| Formula | Symmetry | System | Functional | Remark | Result |
|---|---|---|---|---|---|
| Ca2FeIr3 | R-3m | (01-12) surface | ML-r2SCAN | - | vacuum work function 3.46 eV |
| TlSc3O8 | P21/m | - | ML-r2SCAN | without LO-TO splitting | maximum zone-center phonon frequency (no LO-TO splitting) 956 1/cm |
| CaSiAs2S6 | P1 | - | ML-r2SCAN | - | effective mass of holes 1.94 m₀ |
| ScPt2Si | Im-3m | - | ML-r2SCAN | - | room-temperature resistivity 65 μΩ-cm |
| Ba4TiAs4 | P42/nmc | at 300 K | ML-r²SCAN+rVV10 | - | isotopically pure lattice thermal conductivity 1.38 W/mK |
| non-crystalline Ta0.7Zn0.27In0.03O2.06 | - | - | ML-r²SCAN+rVV10 | a learned potential made the glass | modulus of elasticity 94 GPa |
| amorphous Si79Y21 oxide | - | - | ML-r²SCAN+rVV10 | a learned potential made the glass | modulus of elasticity 72 GPa |
| Y2GeO5 | Pnma | - | ML-r2SCAN | without LO-TO splitting | maximum zone-center phonon frequency (no LO-TO splitting) 805 1/cm |